Estimated by a model fitted to DFT

Within ML-HSE06, Ge on Ga's site next to interstitial C in β-Ga2O3 (space group C2/m) (remark: shallow levels aren't counted) is found to have a transition level above valence band (+3/+2) of 2.09 eV.
Within estimated HSE06, a H interstitial next to a Na interstitial in argutite (germanium dioxide) (remark: shallow levels aren't counted) is found to have a transition level above valence band (+2/0) of 3.61 eV.